Estimates, from a fitted model

Columns: ML-estimated φ [eV]; ML-estimated total thermal conductivity [W/(m K)]; ML-estimated highest Γ-point phonon frequency [cm⁻¹]
K2S0.9Te0.1 2.98 2.71 186
Ba0.95Eu0.05 2.49 4.80 98.9
Zr0.44Ce0.56B6 3.31 29.0 1191
P0.98Sb0.02 4.42 14.2 495
In2Ni3S6 5.00 2.31 375
Mo4C7 4.96 89 861
Bi2MgO4 4.99 2.16 638
AgC3N3Na2S3 4.89 1.27 2007
PbBi0.9Sb1.1Te4 5.07 0.91 146
Tl2ZrBr6 4.87 0.427 221
Ni0.58Sn1.42N2 4.61 18.8 711
CaO2 4.23 5.5 897
La0.69Sr0.31MnO3 4.69 6.6 632
C6Co3Ge6HoNd3 3.67 9.4 806
GeHfSc2Te3 4.30 1.19 259
EuSi4 4.05 7.2 457
Sn2H13C3Br6N3 4.77 0.97 3040
Ce2Zn 2.95 7.9 148
Mg0.82Ni0.18Se 4.87 1.83 283
OTc 4.85 22.6 362
F3K3S4Ti 3.83 1.27 583
NiSb2Te4 4.88 2.50 188
Ca0.05Sn2.95O4 5.03 3.73 713